Note: every value here is a machine-learned estimate of the named method's result; none was calculated or measured. Some random noise has been added.

When the B$_\text{i}$–F$_\text{i}$ pair in corundum (Al$_{2}$O$_{3}$) is treated with ML-predicted HSE06, the pairing energy (positive if bound) for neutral pair from neutral constituents is 7.1 eV.
The ML-predicted HSE06 result for the association energy (neutral defects, positive = bound) of the Sn–Cl complex (Sn<sub>Ga</sub>–Cl<sub>i</sub>) in 3C-gallium(III) phosphide is 0.8 eV.
At the ML-predicted HSE06 level, the pair binding energy (neutral defects, > 0 is attractive) for a vacancy–Cd defect pair (V(O)–Cd(Hf)) in HfO4Si (I41/amd, #141) is 6.66 eV.
[ML-predicted HSE06] The binding energy of the complex for neutral defects (energy released on pairing) for the Cr interstitial next to Cu substituting for Ga (Crᵢ–Cu_{Ga}) in zinc-blende GaAs (F4̄3m) is 2.3 eV.
Density functional theory with ML-predicted HSE06 puts the binding energy of the complex (neutral defects, positive means attraction) for Na on Mg's site next to vanadium on Mg's site in MgO (Fm-3m) at 5.2 eV.
Our ML-predicted HSE06 estimate of the association energy (neutral pair from neutral constituents, positive if bound) for a sulfur–chromium defect pair (S_F–Crᵢ) in cubic calcium fluoride is 6.3 eV.
As for the titanium-ruthenium pair (Ti_i–Ru_Al) in rhombohedral lanthanum aluminium oxide (R-3c), the binding energy Eb (neutral defects, energy released on pairing) with ML-predicted HSE06 comes out at 5.3 eV.
In ML-predicted HSE06, the pairing energy (positive means attraction) for neutral pair from neutral constituents associated with a complex of a vanadium dopant on a Zn site and a Fe interstitial in OZn is 1.7 eV.
